Output of a DFT surrogate for real and hypothetical materials (not calculations):

triclinic GaSiS3 (P1)
functional: ML-r2SCAN
remark: without LO-TO splitting
highest-frequency Γ mode without LO–TO splitting: 594 cm-1

triclinic LaYScAlO6 (P-1)
functional: ML-r2SCANh
remark: without LO-TO splitting
highest-frequency Γ mode without LO–TO splitting: 722 cm-1

PdPt6Br2 (P2)
functional: ML-r2SCAN+rVV10
remark: without LO-TO splitting
highest-frequency Γ mode without LO–TO splitting: 243 cm-1

monoclinic LaGeSe3 (P2_1/c)
functional: ML-r2SCAN
remark: without LO-TO splitting
highest-frequency Γ mode without LO–TO splitting: 310 cm-1

cubic Be2TaIn (Fm-3m)
functional: ML-r2SCAN
remark: without LO-TO splitting
highest-frequency Γ mode without LO–TO splitting: 465 cm-1

trigonal MnV2AsO5F5 (P312)
functional: ML-r2SCAN+U
remark: without LO-TO splitting
highest-frequency Γ mode without LO–TO splitting: 919 cm-1

monoclinic Nb2WMoO11 (P2_1/m)
functional: ML-r2SCAN
remark: without LO-TO splitting
highest-frequency Γ mode without LO–TO splitting: 1044 cm-1

tetragonal AgInGeS4 (I-4)
functional: ML-r2SCAN+rVV10
remark: without LO-TO splitting
highest-frequency Γ mode without LO–TO splitting: 389 cm-1

Mg2V2FeCuAs2O14 (P21/c)
functional: ML-r2SCAN+U
remark: without LO-TO splitting
highest-frequency Γ mode without LO–TO splitting: 938 cm-1

orthorhombic SrCd2Se3 (Cmcm)
functional: ML-r2SCAN+rVV10
remark: without LO-TO splitting
highest-frequency Γ mode without LO–TO splitting: 212 cm-1

orthorhombic rubidium tetrathioarsenate (Rb3AsS4) (Pnma)
functional: ML-r2SCAN+rVV10
remark: without LO-TO splitting
highest-frequency Γ mode without LO–TO splitting: 430 cm-1

hexagonal Ga4Se3S (P6_3/mmc)
functional: ML-r2SCAN+rVV10
remark: without LO-TO splitting
highest-frequency Γ mode without LO–TO splitting: 353 cm-1